Estimated by a model fitted to DFT

At the estimated HSE06 level, Mo on Ga's site next to interstitial F in α-GaN (remark: shallow levels aren't counted) shows a ε(0/-1) referenced to the valence band edge of 2.94 eV.
At the ML-HSE06 level, As on O's site next to N on O's site in rutile SnO2 (space group P42/mnm) (remark: shallow levels aren't counted) shows a transition level above valence band (+5/+4) of 0.19 eV.
According to surrogate HSE06, the Al_Si-Pd_C complex in 4H-SiC (remark: shallow levels aren't counted) has a (-1/-2) level measured from the valence band maximum of 2.58 eV.
At the ML-HSE06 level, a nearest-neighbor pair of Nb on the Al site and a B_Al substitution in α-Al2O3 (remark: shallow levels aren't counted) shows an energy of the +3/+2 transition above the valence band top of 0.02 eV.
At the ML-HSE06 level, the Y_Hf-Na_i complex in polar orthorhombic HfO2 (remark: shallow levels aren't counted) shows a E(+1/0) − E_VBM of 0.44 eV.
At the ML-HSE06 level, C on O's site next to interstitial Na in wurtzite BeO (remark: shallow levels aren't counted) shows a thermodynamic charge transition level (+1/0) from the valence band of 3.19 eV.
At the ML-HSE06 level, Ge at a Ga site next to a Fe interstitial in β-Ga2O3 (space group C2/m) (remark: shallow levels aren't counted) shows a +3/+2 level relative to the VBM of 1.73 eV.
At the ML-predicted HSE06 level, a complex of C at a site normally held by O and the Ti_Ge substitutional defect at nearest-neighbour separation in alpha-quartz GeO2 (remark: shallow levels aren't counted) shows a transition level above valence band (+5/+4) of 0.2 eV.
At the estimated HSE06 level, Fe on Si's site next to a vacancy of N in β-Si3N4 (remark: shallow levels aren't counted) shows a (+1/0) level measured from the valence band maximum of 0.84 eV.
At the ML-estimated HSE06 level, a single Ge atom replacing Hf directly beside Br occupying one O site in HfZrO4 (space group Pc) (an ordered alloy) (remark: shallow levels aren't counted) shows a transition level above valence band (+3/+1) of 0.81 eV.
According to estimated HSE06, a complex of a C_B substitution and phosphorus on the boron site in bulk hexagonal BN (remark: shallow levels aren't counted) has a (+2/+1) level measured from the valence band maximum of 1.99 eV.
According to estimated HSE06, interstitial Cr next to interstitial Si in diamond cubic Si (space group Fd-3m) (remark: shallow levels aren't counted) has a position of the +1/0 level above the VBM of 0.42 eV.